Estimates from a network trained on simulations for materials that may not exist.

Formula & Space group & Case & Method & Remark & Result \\
\hline
Y5Pd2 & C2/c & (110) surface & ML-r2SCAN & - & work function 3.07 eV \\
(110) inverse spinel copper(II) gallate surface & P4$_1$22, tetragonal & - & ML-RPBE & - & adsorption energy of S by RPBE 0.66 eV \\
NiRbSe$_2$ & P2$_1$/c, monoclinic & - & ML-r2SCAN & - & shear modulus 9.9 GPa \\
CuZr$_2$Ge$_2$ & C2/m, monoclinic & - & ML-r2SCAN & - & predicted band gap 0.00 eV \\
β-Al$_{0.25}$In$_{0.5}$Ga$_{1.25}$O$_3$/β-Ga$_{1.75}$Al$_{0.25}$O$_3$ heterojunction, strained to β-Ga$_2$O$_3$ (001) & - & - & an ML model of a dielectric-dependent hybrid+SOC & this method failed a lab check & electron barrier from the first layer into the second 0.39 eV \\
CaBa$_2$Si$_2$O$_2$ & P2$_1$/m, monoclinic & - & ML-PBEsol & - & phonon-limited resistivity at 300 K 66 μΩ cm \\
P63/mmc MoTe2(0001) on Fm-3m Ni(100) & - & - & ML-r²SCAN+rVV10 & this method failed a lab check & work of separation 1.64 J/m² \\
Pb$_2$ZrTiO$_6$(110) [perovskite (100)] covered by cubic GaN(110) & - & - & ML-r²SCAN+rVV10 with HSE06 band edges & - & valence offset (film less substrate) 0.45 eV \\
BL La$_2$PI$_2$ & - & - & ML-r²SCAN+rVV10 & this method failed a lab check & work of separation 0.207 J/m² \\
Rb2MnHf3O2F12 & Imm2 & (013) surface & ML-r²SCAN+U+rVV10 & - & surface energy 0.66 J/m2 \\
SiC$_6$N$_4$H$_8$F$_6$ & Cmmm, orthorhombic & - & ML-r²SCAN+rVV10 & - & predicted band gap 3.55 eV \\
CuZn(110) in contact with NaCl(110) (rock salt type) & - & - & ML-r²SCAN+rVV10 & this method failed a lab check & work of separation 0.42 J/m² \\
orthorhombic lead zirconate & - & bromine interstitial & an ML model of the study of a defect (r²SCAN, against HSE06's band edges) & further charges may be stable & defect's formation energy in mid-gap, under the growth that favours it 4.15 eV \\
GaAs/InP$_{0.0625}$As$_{0.9375}$ heterojunction, strained to Zn$_{0.625}$Cd$_{0.375}$Se (001) & - & - & ML-HSE06+SOC & this method failed a lab check & hole barrier from the first layer into the second -0.08 eV \\
BL AlS & - & - & ML-r²SCAN+rVV10 & this method failed a lab check & work of separation 0.225 J/m² \\
Bi$_7$As$_9$O$_{24}$ & P2$_1$2$_1$2$_1$, orthorhombic & - & ML-r2SCAN & - & electronic permittivity 4.70 \\
amorphous Si56Y34Ti10 oxide & - & - & ML-r2SCAN & a learned potential made the glass & formation energy -3.25 eV/atom \\
ZrTe$_2$/MoS$_2$ monolayer contact & - & - & ML-r²SCAN+rVV10 with HSE06 band edges & this method failed a lab check & electron barrier 0.82 eV \\
Ti3Cu4 on 4H-SiC(000-1) & - & - & ML-r²SCAN with HSE06 band edges & this method failed a lab check & electron barrier 1.13 eV \\
Rh(111) in contact with YSi(010) (CrB type) & - & - & ML-r²SCAN+rVV10 & this method failed a lab check & work of separation 3.70 J/m² \\
amorphous B$_{42}$Ni$_{35}$W$_{23}$ & - & - & ML-r2SCAN & a learned potential made the glass & formation energy -0.07 eV/atom \\
ordered CdTe$_{0.75}$S$_{0.25}$ & P$\bar{4}$3m, cubic & cadmium vacancy hopping, ion charge: 2, path: the easiest & ML-HSE06 on a learned potential's paths & - & migration barrier 0.83 eV \\
MoZrLuBa$_2$HO$_8$ & P1, triclinic & - & ML-HSE06 & - & electronic permittivity 4.36 \\
β-Al$_{1.5}$In$_{0.25}$Ga$_{0.25}$O$_3$/β-Al$_{0.5}$In$_{0.25}$Ga$_{1.25}$O$_3$ heterojunction, strained to β-Ga$_2$O$_3$ (010) & - & - & an ML model of a dielectric-dependent hybrid+SOC & this method failed a lab check & hole barrier from the first layer into the second -0.29 eV \\
amorphous Ga52Al48 oxide & - & - & ML-r2SCAN & a learned potential made the glass & predicted gap with tail states 3.47 eV \\
RuCl4·5H2O & C2/c, #15 & - & ML-HSE06 & - & predicted band gap 2.85 eV \\
amorphous Ti$_{0.39}$Ta$_{0.24}$Nb$_{0.2}$Al$_{0.17}$O$_{2.135}$ & - & - & ML-r2SCAN & a learned potential made the glass & static dielectric constant 20.7 \\
Dy3CrS6 & P1 & (011) surface & ML-r²SCAN+rVV10 & - & surface energy 0.88 J/m2 \\
NiNbTaTb$_2$Ge & I4/mmm, tetragonal & - & ML-r2SCAN & - & bulk modulus 109 GPa \\
TaGe$_2$ contact on β-Ga$_2$O$_3$(001) & - & - & ML-r²SCAN with HSE06 band edges & this method failed a lab check & electron barrier 0.49 eV \\
Pb$_2$O$_3$(100) covered by monoclinic HfZrO$_4$(001) [ferroelectric hafnia (100)] & - & - & ML-r²SCAN+rVV10 with HSE06 band edges & - & valence offset (film less substrate) -1.49 eV \\
Hf$_2$Cu contact on InAs(001) & - & - & ML-r²SCAN with HSE06 band edges & this method failed a lab check & electron barrier -0.47 eV \\